# Approximate values from a learned model for known or invented materials

We ran ML-DFT (r2SCAN) on Ta6V4Mo10C9N6 (C2/m) and found that its longitudinal elastic wave velocity (vl) is 7.24 km/s.

When Au3Hf2Pt3 (R32, No. 155) is calculated with ML-DFT (r2SCAN), the longitudinal elastic wave velocity (vl) is 3.79 km/s.

When Cs2SnS3 (C2/m) is calculated with ML-r2SCAN+rVV10, the longitudinal elastic wave velocity (vl) is 2.60 km/s.

When Al3AuPd5 (P6_3/mcm, No. 193) is calculated with ML-DFT (r2SCAN), the longitudinal elastic wave velocity (vl) is 4.69 km/s.

We ran ML-DFT (r2SCAN) on AgAl4Cu3Sr2 (P-4m2, No. 115) and found that its longitudinal elastic wave velocity (vl) is 4.66 km/s.

When BCo2HfSi (I4mm, No. 107) is calculated with ML-DFT (r2SCAN), the longitudinal elastic wave velocity (vl) is 6.59 km/s.

We ran ML-DFT (r2SCAN) on Ir2P3 (P6_3/mmc, No. 194) and found that its longitudinal elastic wave velocity (vl) is 5.46 km/s.

When Ca2GaIr3 (R-3m, No. 166) is calculated with ML-DFT (r2SCAN), the longitudinal elastic wave velocity (vl) is 4.46 km/s.

When GaHf (Cmcm, No. 63) is calculated with ML-DFT (r2SCAN), the longitudinal elastic wave velocity (vl) is 4.68 km/s.

When MoPd3V4 (P-31m, No. 162) is calculated with ML-DFT (r2SCAN), the longitudinal elastic wave velocity (vl) is 5.45 km/s.

When CuRh4ScTi2 (P4/mmm, No. 123) is calculated with ML-DFT (r2SCAN), the longitudinal elastic wave velocity (vl) is 5.79 km/s.

We ran ML-DFT (r2SCAN) on CAgAl (P-6m2) and found that its longitudinal elastic wave velocity (vl) is 6.11 km/s.

When AgH12NO4S5 (Cc, No. 9) is calculated with ML-r2SCAN+rVV10, the longitudinal elastic wave velocity (vl) is 3.57 km/s.

We ran ML-DFT (r2SCAN) on TiPdCu4 (F-43m) and found that its longitudinal elastic wave velocity (vl) is 5.51 km/s.

When AgCu3F9 (P2_1/m, No. 11) is calculated with ML-DFT (r2SCAN), the longitudinal elastic wave velocity (vl) is 4.79 km/s.

When Ag2F8HfSr (Pmmm, No. 47) is calculated with ML-DFT (r2SCAN), the longitudinal elastic wave velocity (vl) is 4.18 km/s.

When Co2TiZn (Fm-3m, No. 225) is calculated with ML-DFT (r2SCAN), the longitudinal elastic wave velocity (vl) is 5.98 km/s.

When C10H12SrN4O4 (P-1) is calculated with ML-r2SCAN+rVV10, the longitudinal elastic wave velocity (vl) is 4.24 km/s.

We ran ML-DFT (r2SCAN) on KCuAsO4 (Cmce) and found that its longitudinal elastic wave velocity (vl) is 4.36 km/s.

We ran ML-DFT (r2SCAN) on Ag6IInO11 (Fmm2, No. 42) and found that its longitudinal elastic wave velocity (vl) is 4.74 km/s.

When AlBaCuNb (Cm, No. 8) is calculated with ML-DFT (r2SCAN), the longitudinal elastic wave velocity (vl) is 3.77 km/s.

When Nb2NiSe6 (Pm) is calculated with ML-r2SCAN+rVV10, the longitudinal elastic wave velocity (vl) is 3.38 km/s.

We ran ML-DFT (r2SCAN) on CaIn2Mg (Fm-3m, No. 225) and found that its longitudinal elastic wave velocity (vl) is 3.80 km/s.

We ran ML-DFT (r2SCAN) on As2Rh2Y (Fddd, No. 70) and found that its longitudinal elastic wave velocity (vl) is 4.66 km/s.

We ran ML-DFT (r2SCAN) on As2Au3Co (R-3m) and found that its longitudinal elastic wave velocity (vl) is 3.39 km/s.

We ran ML-DFT (r2SCAN) on Al2Mo7Re4Ru (P4/nmm, No. 129) and found that its longitudinal elastic wave velocity (vl) is 5.97 km/s.

We ran ML-DFT (r2SCAN) on F19Mn6Nb4 (I23, No. 197) and found that its longitudinal elastic wave velocity (vl) is 4.23 km/s.

We ran ML-DFT (r2SCAN) on Cu2Ge4TaZr (P4mm, No. 99) and found that its longitudinal elastic wave velocity (vl) is 5.36 km/s.

We ran ML-DFT (r2SCAN) on B2Ni3Pt2 (C2/m, No. 12) and found that its longitudinal elastic wave velocity (vl) is 5.01 km/s.

We ran ML-r2SCAN+rVV10 on EuGeKS4 (P2_1, No. 4) and found that its longitudinal elastic wave velocity (vl) is 3.49 km/s.

When Bi4Ir2PdZn (P4_2/m, No. 84) is calculated with ML-DFT (r2SCAN), the longitudinal elastic wave velocity (vl) is 3.28 km/s.

We ran ML-DFT (r2SCAN) on IrN3Zn3 (P6_3/m, No. 176) and found that its longitudinal elastic wave velocity (vl) is 5.10 km/s.